Fe$_{4}$Ge$_{6}$Hf$_{4}$O$_{35}$Sc$_{6}$ in C2/m, neutral vacant oxygen site (Va$_{O}$), O-rich by ML-HSE06 → formation enthalpy 3.55 eV
GeNi$_{9}$Ta$_{2}$ (211) surface in P4/mmm by an ML model of the study of adsorption in HSE06+D4 (starting from r²SCAN's structures) → E$_{ads}$ of OH (HSE06+D4) -1.59 eV
In3As5 in Pnnm, (301) surface by ML-r2SCAN → ionization energy 4.88 eV
crystalline Ta$_{3}$HfN$_{4}$ gate on alumina by ML-r2SCAN (remark: a learned potential made the glass) → unrelaxed interfacial separation energy per unit area 1.04 J m⁻²
NbNiO$_{6}$Rb$_{2}$ in P2$_{1}$/c by ML-G0W0 with spin-orbit coupling → estimated band gap 2.33 eV
Ho$_{3}$Os$_{4}$Sb$_{13}$ in Cmce by ML-r2SCAN (remark: 4f levels left out) → estimated band gap 0.04 eV
N$_{5}$Sc$_{2}$TaZr in P$\bar{1}$ by ML-HSE06 → enthalpy of formation -1.67 eV/atom
monolayer α-In2Se3 (tetrahedral In down) on ZrC(100) by ML-r²SCAN+rVV10 with HSE06 band edges (remark: this method failed a lab check) → n-type barrier height 0.19 eV